Values estimated by a neural network for known or invented materials (not calculations):

[ML-r²SCAN+rVV10] NdS(100)/AlNbO4(110) stack (remark: this method failed a lab check): ideal work of separation (W_sep) = 1.10 J m-2
[ML-r²SCAN+rVV10] LaSn3(111)/ScAlN2(110) [wurtzite (10-10)] stack (remark: this method failed a lab check): ideal work of separation (W_sep) = 1.34 J m-2
[ML-r²SCAN+rVV10] FeNi(001)/LaCuOSe(101) stack (remark: this method failed a lab check): ideal work of separation (W_sep) = 1.77 J m-2
[ML-r²SCAN+rVV10] R-3m SnSb2Te4(0001) on Fm-3m CaO(100) (remark: this method failed a lab check): ideal work of separation (W_sep) = 0.33 J m-2
[ML-r²SCAN+rVV10] Ta2Ni(110)/Ba2BiSbO6(01-12) stack (remark: this method failed a lab check): ideal work of separation (W_sep) = 3.25 J m-2
[ML-r²SCAN+rVV10] I4/mmm OsAl2(001) on P2/c InTaO4(010) (remark: this method failed a lab check): ideal work of separation (W_sep) = 2.41 J m-2
[ML-r²SCAN+rVV10] PbCl2(001)/Na2O(111) stack (remark: this method failed a lab check): ideal work of separation (W_sep) = 0.60 J m-2
[ML-r²SCAN+rVV10] P212121 As2O5(100) on Fm-3m SrSe(100) (remark: this method failed a lab check): ideal work of separation (W_sep) = 1.07 J m-2
[ML-r²SCAN+rVV10] Nb3Te4(10-10)/Te(10-10) stack (remark: this method failed a lab check): ideal work of separation (W_sep) = 1.04 J m-2
[ML-r²SCAN+rVV10] Ta3AlC2(0001)/TiO2(112) (I4_1/amd) stack (remark: this method failed a lab check): ideal work of separation (W_sep) = 2.64 J m-2
[ML-r²SCAN+rVV10] I4/mmm In(001) on P42/mnm Bi2MgO6(110) (remark: this method failed a lab check): ideal work of separation (W_sep) = 3.78 J m-2
[ML-r²SCAN+rVV10] Sb(0001)/LaN(100) stack (remark: this method failed a lab check): ideal work of separation (W_sep) = 0.67 J m-2
[ML-r²SCAN+rVV10] Ti5Si4(001)/TiSi2(010) (Fddd) stack (remark: this method failed a lab check): ideal work of separation (W_sep) = 3.39 J m-2
[ML-r²SCAN+rVV10] AuSn(0001)/PdTe2(0001) stack (remark: this method failed a lab check): ideal work of separation (W_sep) = 1.22 J m-2
[ML-r²SCAN+rVV10] Nd2O2Se(01-11)/MoSe2(0001) stack (remark: this method failed a lab check): ideal work of separation (W_sep) = 0.40 J m-2
[ML-r²SCAN+rVV10] Ti5Al2C3(0001)/Nd(0001) stack (remark: this method failed a lab check): ideal work of separation (W_sep) = 2.84 J m-2
[ML-r²SCAN+rVV10] Mg2Si(110)/hexagonal CdS(11-20) stack (remark: this method failed a lab check): ideal work of separation (W_sep) = 1.13 J m-2
[ML-r²SCAN+rVV10] CsAgO(110)/Gd2O3(110) stack (remark: this method failed a lab check): ideal work of separation (W_sep) = 0.80 J m-2
[ML-r²SCAN+rVV10] LiZn(111)/TiGa3(101) stack (remark: this method failed a lab check): ideal work of separation (W_sep) = 2.08 J m-2
[ML-r²SCAN+rVV10] BeO(11-20)/InP(110) stack (remark: this method failed a lab check): ideal work of separation (W_sep) = 0.34 J m-2
[ML-r²SCAN+rVV10] AlB2(10-11)/Gd2O3(110) stack (remark: this method failed a lab check): ideal work of separation (W_sep) = 1.42 J m-2
[ML-r²SCAN+rVV10] P42/mnm MgSb2O6(100) on Cmcm NbB(010) (remark: this method failed a lab check): ideal work of separation (W_sep) = 4.29 J m-2
[ML-r²SCAN+rVV10] hexagonal La(0001)/NiSb(10-10) stack (remark: this method failed a lab check): ideal work of separation (W_sep) = 2.45 J m-2
[ML-r²SCAN+rVV10] P-3m1 CaMg2Sb2(0001) on P63/mmc CaIn2P2(0001) (remark: this method failed a lab check): ideal work of separation (W_sep) = 1.22 J m-2
[ML-r²SCAN+rVV10] TbHg(100)/AgInO2(01-12) stack (remark: this method failed a lab check): ideal work of separation (W_sep) = 4.14 J m-2
[ML-r²SCAN+rVV10] PdHg(110)/YN(100) stack (remark: this method failed a lab check): ideal work of separation (W_sep) = 1.32 J m-2
[ML-r²SCAN+rVV10] CaMoO4(001)/CaTiO3(010) stack (remark: this method failed a lab check): ideal work of separation (W_sep) = 1.34 J m-2
[ML-r²SCAN+rVV10] CaIn2P2(0001)/TaSi2(10-10) stack, lattice match 2 (remark: this method failed a lab check): ideal work of separation (W_sep) = 2.45 J m-2
[ML-r²SCAN+rVV10] PtGe2(110)/LiBr(100) stack (remark: this method failed a lab check): ideal work of separation (W_sep) = 0.28 J m-2
[ML-r²SCAN+rVV10] Pt(100)/Sr2NI(11-20) stack (remark: this method failed a lab check): ideal work of separation (W_sep) = 2.04 J m-2
[ML-r²SCAN+rVV10] cubic CdSe(100)/ZnIn2Te4(100) stack (remark: this method failed a lab check): ideal work of separation (W_sep) = 1.24 J m-2
[ML-r²SCAN+rVV10] Pm-3m ThTe(110) on Pnma GeS(100) (remark: this method failed a lab check): ideal work of separation (W_sep) = 1.21 J m-2